Estimates, from a fitted model

ML-estimated bandgap [eV]:
Sm0.065Al0.64In0.065Ga0.23N is 4.2
Br2CsH is 6.3
S0.5Te0.5 (P3121) is 1.3
FeIn2Ni4O8 is 2.2
CsCuGd2Te4 is 1.1
Mg0.29Sr0.71GeN2 (Pna2_1) is 3.4
Ni0.9Zn0.1I2O6 is 3.5
CdZn1.9Be0.1SeO6 is 3.7
AsCrO3 is 2.3
K3Sc2P3O12 is 5.7
Ge3LaN5 is 3.1
Ti3V1.6Hg0.4O9 is 1.6
Tc1.7Ru0.3O7 (Pbca) is 2.1
NdSe2 is 1.0
Cs2AgBi0.55Sb0.45Br6 is 2.1
H3K3O7S2 is 7.2
Be0.9Zn0.1Se is 3.9
NaV2Co2HO8 is 2.0
Mg2S4Si is 4.3
KP3Sn2 (C2/c) is 1.3
Ba2.55Sr0.45SiO is 0.65
EuS4SiTl2 (Ama2) is 2.0
Ca0.2Ba0.8P8 is 1.5
SrIn1.96Sb0.04Se4 is 2.3